Machine-learning estimates, not calculations

{"formula": "Ru (10-11)/TiO2 (100) (P42/mnm)", "xc": "ML-r²SCAN+rVV10", "remark": "this method failed a lab check: work of separation", "work of separation W_sep [J/m^2]": 1.46}
{"formula": "Cmcm VB(010) on P63/mmc MoTe2(0001)", "xc": "ML-r²SCAN+rVV10", "remark": "this method failed a lab check: work of separation", "work of separation W_sep [J/m^2]": 1.85}
{"formula": "Pm-3m LiTl(100) on Fm-3m MgO(100)", "xc": "ML-r²SCAN+rVV10", "remark": "this method failed a lab check: work of separation", "work of separation W_sep [J/m^2]": 0.62}
{"formula": "I41/amd Sn(110) on Fdd2 Ba3P4(010)", "xc": "ML-r²SCAN+rVV10", "remark": "this method failed a lab check: work of separation", "work of separation W_sep [J/m^2]": 0.87}
{"formula": "Pnma ZrGe(010) on C2/c Ta6S(100)", "xc": "ML-r²SCAN+rVV10", "work of separation W_sep [J/m^2]": 3.2}
{"formula": "ZnAl2O4 (110)/NaBr (110)", "xc": "ML-r²SCAN+rVV10", "work of separation W_sep [J/m^2]": 0.71}
{"formula": "CuZn (110) in contact with La2SiO5 (100) (X1 oxyorthosilicate structure)", "xc": "ML-r²SCAN+rVV10", "remark": "this method failed a lab check: a work of adhesion's change between two substrates", "work of separation W_sep [J/m^2]": 0.84}
{"formula": "Hf(0001) on LiCl(110) (rock salt structure)", "xc": "ML-r²SCAN+rVV10", "remark": "this method failed a lab check: a work of adhesion's change between two substrates", "work of separation W_sep [J/m^2]": 0.79}